Estimates, from a fitted model

For each compound: ML-estimated energy gap [eV]; ML-estimated Debye characteristic temperature [K]; ML-estimated bulk modulus [GPa]; ML-estimated enthalpy of formation [eV/atom]
Sb1.29Cr0.71Te3 | 0.13 169 34.5 -0.20
AgCl6Rb2Sb | 2.70 170 24.8 -1.45
SiSbS3 | 1.93 226 23.6 -0.55
Cd6S5Cl2 | 2.36 202 45.9 -0.86
GeH3I | 4.55 137 8.1 -0.05
SrCu4O8 | 1.00 341 66 -0.98
CsBa9CoAs7O28 | 3.30 300 61 -2.43
Cu1.2Li0.8CdSiTe4 | 1.43 196 44.2 -0.39
Pd0.2Ti0.8S2O8 | 2.43 397 31.4 -1.76
Ta2Cu2NiO8 | 2.48 405 143 -2.12
Ni3Ho2(PS4)4 | 1.79 266 36.4 -0.78
Lu2Cd3GeSe8 | 1.95 194 46.0 -1.08
Gd4Fe3BiO12 | 2.16 408 170 -2.72
Cd3AgAsS6 | 2.08 210 43.4 -0.45
H4C10N4O4 | 3.24 300 11.9 -0.15
K0.7Na0.3GaSe2 | 2.61 191 24.9 -1.09
CrHS2 | 1.65 361 52 -0.64
K2ZrP3Br17Cl4 | 2.59 130 10.1 -0.95
Na0.8K0.2AsS2 [Cc, #9] | 2.33 218 18.9 -0.69
Si0.93Sn0.07 | 0.91 536 89 -0.01
Li9S3N0.96Mo0.04 | 2.89 579 43.9 -1.17
Zn0.92Mg0.08ZrN2 | 2.67 490 168 -1.18
Sr2P0.8As0.2N3 | 3.10 426 103 -1.16
InC0.1N0.9 | 0.92 378 132 -0.05
Zn2InAgS4 | 2.28 266 63 -0.76
Zn3GeSe5 | 2.14 254 46.8 -0.67
NaNdSe2 | 2.84 239 38.6 -1.90
CsGe5NO12 | 4.12 365 64 -1.68
Fe4Se7 | 0.86 413 108 -0.36
FeBi3Mo1.98S0.02O12 | 2.18 288 72 -1.69
Li3InAs2O8 | 4.52 445 72 -1.97
BeCu2SnTe4 | 0.85 235 53 -0.26